Estimates, from a fitted model

Columns: ML-estimated Young modulus [GPa]; ML-estimated formation enthalpy [eV/atom]
BNiOS | 90, -1.11
Sc<sub>3</sub>Zr<sub>2</sub>Mg<sub>3</sub>N<sub>2</sub> | 157, -0.86
Ca<sub>0.2</sub>La<sub>1.25</sub>Ba<sub>1.49</sub>Sr<sub>0.06</sub>Cu<sub>3</sub>O<sub>7.1</sub> | 159, -2.17
Zr5Co3 (P63/mcm) | 106, -0.32
LuCr<sub>6</sub>Ge<sub>7</sub> | 189, -0.23
Ti<sub>8</sub>Pt<sub>5</sub> | 158, -0.78
Ti<sub>2</sub>BS | 270, -1.25
TiNb<sub>4</sub>ZrN<sub>4</sub> | 363, -1.30
FeAl<sub>2</sub> | 213, -0.30
NbCo<sub>2</sub>Mn | 202, -0.20
Ta<sub>3</sub>Tl<sub>2</sub>Cr<sub>3</sub>MoO<sub>16</sub> | 155, -2.43
SnSi<sub>3</sub>Te<sub>4</sub> | 39.6, -0.19
NiSnO | 114, -0.94
Cu2Ga0.04Ge0.96Se3 | 56, -0.30
CrNiRh | 251, -0.07
Nb3.6Ge0.4 | 176, -0.15